{"compound": "bcc Cr", "system": "antimony dissolved at low concentration", "method": "ML-r2SCAN", "solution energy E_sol (elemental solute reference) [eV]": 1.21}